Estimated by a model fitted to DFT

Within surrogate r2SCAN+rVV10, PdCoO2(0001) covered by CoGe(100) is found to have a work of separation of 4.3 J m⁻².